Machine-learning estimates, not calculations

I4/mmm WSi2(110) on R-3m Ba2PCl(01-12) by ML-r2SCAN+rVV10 (remark: this method failed a lab check: work of separation) → work of separation (WoS) 0.84 J/m²
YSe(100)/K2UO4(001) interface by ML-r2SCAN+rVV10 (remark: this method failed a lab check: work of separation) → work of separation (WoS) 0.24 J/m²
CoSi2(110)/La2Zr2O7(110) interface by ML-r2SCAN+rVV10 (remark: this method failed a lab check: work of separation) → work of separation (WoS) 1.06 J/m²
R-3m Cs2O(0001) on Fm-3m KI(100) by ML-r2SCAN+rVV10 → work of separation (WoS) 0.18 J/m²
As2SO6(001)/BaGeO3(001) interface by ML-r2SCAN+rVV10 → work of separation (WoS) 0.48 J/m²
Gd2BiO2(103)/IrO2(110) interface by ML-r2SCAN+rVV10 → work of separation (WoS) 2.73 J/m²
Ti6O(0001)/Bi3Se4(0001) interface by ML-r2SCAN+rVV10 → work of separation (WoS) 3.22 J/m²
MgB2(0001)/YIr2(111) interface by ML-r2SCAN+rVV10 → work of separation (WoS) 5.15 J/m²
Ti(0001)/MgTe2(100) interface by ML-r2SCAN+rVV10 (remark: this method failed a lab check: work of separation) → work of separation (WoS) 2.48 J/m²
CoPt(001)/SrCuAs(10-10) interface by ML-r2SCAN+rVV10 (remark: this method failed a lab check: work of separation) → work of separation (WoS) 2.14 J/m²
LuMg(100)/Ca2GeO4(100) interface by ML-r2SCAN+rVV10 (remark: this method failed a lab check: work of separation) → work of separation (WoS) 1.19 J/m²
Pbcn Mo2C(010) on Im-3m Fe(110) by ML-r2SCAN+rVV10 → work of separation (WoS) 4.55 J/m²
NbGe2(0001)/Ti(0001) interface by ML-r2SCAN+rVV10 → work of separation (WoS) 4.74 J/m²
Ti2O(10-10)/Hf3AlN(001) interface by ML-r2SCAN+rVV10 → work of separation (WoS) 3.78 J/m²
Mo(110)/LaGa2(10-12) interface by ML-r2SCAN+rVV10 → work of separation (WoS) 2.99 J/m²
CuZn(110) on a SnO2(100) (rutile type) substrate by ML-r2SCAN+rVV10 (remark: this method failed a lab check: a work of adhesion's change between two substrates) → interfacial cleavage energy 1.22 J/m²
VN(100)/Y2BiO2(103) interface by ML-r2SCAN+rVV10 → work of separation (WoS) 1.29 J/m²
Nb3S4(10-10)/ZnWO4(010) interface by ML-r2SCAN+rVV10 (remark: this method failed a lab check: work of separation) → work of separation (WoS) 1.18 J/m²
BeSe(100)/SrMg2As2(0001) interface by ML-r2SCAN+rVV10 → work of separation (WoS) 1.08 J/m²
Zr5Si3(0001)/Pt2Si3(0001) interface by ML-r2SCAN+rVV10 → work of separation (WoS) 3.33 J/m²
Im-3m Na(100) on P4/mmm CuAu(110) by ML-r2SCAN+rVV10 → work of separation (WoS) 1.43 J/m²
TbMg(110)/BiOF(001) interface by ML-r2SCAN+rVV10 (remark: this method failed a lab check: work of separation) → work of separation (WoS) 2.69 J/m²
Zr(0001) on Ta-ended TaN(0001) (tungsten carbide structure) by ML-r2SCAN+rVV10 (remark: this method has passed no lab check, and failed one on pairs that react) → interfacial cleavage energy 4.63 J/m²
DyH2(111)/Hf(0001) interface by ML-r2SCAN+rVV10 → work of separation (WoS) 2.31 J/m²
LaCd(111)/PaAs(100) interface by ML-r2SCAN+rVV10 → work of separation (WoS) 1.54 J/m²
Rh(111)/TiAl3(101) interface by ML-r2SCAN+rVV10 → work of separation (WoS) 4.91 J/m²
Fe3Al2Si4(001)/VNi3(001) interface by ML-r2SCAN+rVV10 → work of separation (WoS) 4.57 J/m²
CuPd(110) on a TiSi(001) (FeB type) substrate by ML-r2SCAN+rVV10 (remark: this method has passed no lab check, and failed one on pairs that react) → interfacial cleavage energy 3.66 J/m²
ThN(100)/MgAl2O4(100) interface by ML-r2SCAN+rVV10 (remark: this method failed a lab check: work of separation) → work of separation (WoS) 2.42 J/m²
HfH2(101)/ZrTe3(001) interface by ML-r2SCAN+rVV10 → work of separation (WoS) 1.02 J/m²
WSi2(001)/HoTl(110) interface by ML-r2SCAN+rVV10 → work of separation (WoS) 2.82 J/m²
Pna21 ZnCl2(010) on P-4m2 CdZnTe2(001) [zincblende (100)] by ML-r2SCAN+rVV10 → work of separation (WoS) 0.67 J/m²